Machine-learning estimates, not calculations

At the estimated r2SCAN+rVV10 level, a 6H SiC(0001)B/α-Li$_2$O(111) junction shows a work of separation of 2.02 J/m².